# Output of a DFT surrogate for known or invented materials (not calculations)

| compound | symmetry | system | functional | migration barrier [eV] |
|---|---|---|---|---|
| Ac3 Br1 O8 Si2 | C2/c | actinium vacancy migration, ion charge: 3, path: the easiest | ML-HSE06 on a learned potential's paths | 2.5 |
| B1 Ni6 Zn2 | Fm-3m | B_i diffusion, path: the easiest | ML-r2SCAN on a learned potential's paths | 1.2 |
| Cd4 Se1 Te3 | P-43m | Se_i diffusion, path: the easiest | ML-r2SCAN+rVV10 on a learned potential's paths | 0.5 |
| Cd1 Te2 Zn1 | R3m | Zn_i diffusion, ion charge: 2, path: the easiest | ML-r2SCAN+rVV10 on a learned potential's paths | 0.6 |
| Mg5 V4 | I4/mmm | magnesium vacancy migration, path: the easiest | ML-r2SCAN on a learned potential's paths | 0.4 |
| Ag4 Cu5 | I4/mmm | Cu_i diffusion, path: the easiest | ML-r2SCAN on a learned potential's paths | 0.2 |
| Nb1 O7 Y3 | Cmcm | yttrium vacancy migration, ion charge: 3, path: the easiest | ML-HSE06 on a learned potential's paths | 2.2 |
| As1 Ba3 Na3 P2 | P-62m | As_i diffusion, ion charge: 2, path: the easiest | ML-r2SCAN on a learned potential's paths | 0.7 |
| Pt5 Si1 Zr1 | P4/mmm | Pt_i diffusion, path: the easiest | ML-r2SCAN on a learned potential's paths | 1.2 |
| Al1 In1 Te3 | P2_1/c | indium vacancy migration, ion charge: 1, path: the easiest | ML-HSE06 on a learned potential's paths | 0.8 |
| BaRuO3 | I4/mcm | O migration by the vacancy mechanism, path: the easiest | ML-r2SCAN on a learned potential's paths | 1.9 |
| Cu7 O32 Ru1 V8 | P1 | vanadium vacancy migration, ion charge: 3, path: the easiest | ML-r2SCAN+U on a learned potential's paths | 2.2 |